Surrogate-model predictions

When R-3m Sb(0001) on Cmcm ZrSi2(021) is calculated with ML-predicted r²SCAN+rVV10, the W_sep is 0.8 J/m². We ran ML-predicted r²SCAN+rVV10 on Pr2O2S(0001) with a Nb2B3(010) overlayer (remark: this method failed a lab check: work of separation) and found that its W_sep is 2.06 J/m². When Ca3SiO(001) with a NbC(100) overlayer is calculated with ML-predicted r²SCAN+rVV10 (remark: this method failed a lab check: work of separation), the W_sep is 1.09 J/m². We ran ML-predicted r²SCAN+rVV10 on Fdd2 Y3Ge5(011) on P63/mmc Tc(10-10) and found that its W_sep is 3.39 J/m². We ran ML-predicted r²SCAN+rVV10 on Pm(0001) with a TaC(100) overlayer and found that its W_sep is 2.53 J/m². We ran ML-predicted r²SCAN+rVV10 on P4/mbm Mo3B2(110) on I4/mmm SrGa4(101) and found that its W_sep is 3.62 J/m². When P6/mmm SrAg5(0001) on Pnna BiNbO4(010) is calculated with ML-predicted r²SCAN+rVV10 (remark: this method failed a lab check: work of separation), the W_sep is 1.36 J/m². When tetragonal YSi2(103) with a PtSn2(110) overlayer is calculated with ML-predicted r²SCAN+rVV10, the W_sep is 1.25 J/m².